Approximate values from a learned model for real and hypothetical materials (not first-principles results):

MgCN2(01-12) with a Hf(10-10) overlayer was studied in ML-r2SCAN+rVV10 (remark: this method failed a lab check), where its work of separation equals 1.45 J/m².

Within ML-r2SCAN+rVV10, cubic BN(110) with a Mg3Nb6O11(01-12) overlayer (remark: this method failed a lab check) is found to have a work of separation of 1.54 J/m².

KCl(100) with a MgF2(100) overlayer was studied in ML-r2SCAN+rVV10 (remark: this method failed a lab check), where its work of separation equals 0.27 J/m².

BiI3(01-12) with a Sb2Te(0001) overlayer was studied in ML-r2SCAN+rVV10 (remark: this method failed a lab check), where its work of separation equals 0.23 J/m².

Within ML-r2SCAN+rVV10, I4/mcm CuAl2(110) on F-43m GaSb(100) (remark: this method failed a lab check) is found to have a work of separation of 1.38 J/m².

Within ML-r2SCAN+rVV10, AlAs(110) with a Sr2Nb2O7(010) overlayer (remark: this method failed a lab check) is found to have a work of separation of 1.07 J/m².

Within ML-r2SCAN+rVV10, Si(111) with a NiS(10-11) overlayer (remark: this method failed a lab check) is found to have a work of separation of 2.18 J/m².

Within ML-r2SCAN+rVV10, I4/mcm CuAl2(101) on F-43m InP(110) (remark: this method failed a lab check) is found to have a work of separation of 1.27 J/m².

PbTe(110) with a cubic ZrO2(110) overlayer was studied in ML-r2SCAN+rVV10 (remark: this method failed a lab check), where its work of separation equals 0.65 J/m².

Within ML-r2SCAN+rVV10, Fd-3m Si(100) on P-3m1 La2O3(0001) (remark: this method failed a lab check) is found to have a work of separation of 1.40 J/m².

AgInSe2(101) with a Be(10-11) overlayer was studied in ML-r2SCAN+rVV10 (remark: this method failed a lab check), where its work of separation equals 1.15 J/m².

Within ML-r2SCAN+rVV10, Fm-3m BaS(100) on P4/nmm LiOH(001) (remark: this method failed a lab check) is found to have a work of separation of 0.40 J/m².

Fm-3m Al(110) on Fm-3m Na2Se(111), fit 2 was studied in ML-r2SCAN+rVV10 (remark: this method failed a lab check), where its work of separation equals 0.41 J/m².

Tb2O2Te(102) with a Bi2Te2Se(0001) overlayer was studied in ML-r2SCAN+rVV10 (remark: this method failed a lab check), where its work of separation equals 0.46 J/m².

Within ML-r2SCAN+rVV10, Cu(111) with a TiGe2(111) overlayer, fit 2 (remark: this method failed a lab check) is found to have a work of separation of 2.38 J/m².

Within ML-r2SCAN+rVV10, TaGe2(0001) with a Ba5Ta4O15(0001) overlayer (remark: this method failed a lab check) is found to have a work of separation of 1.02 J/m².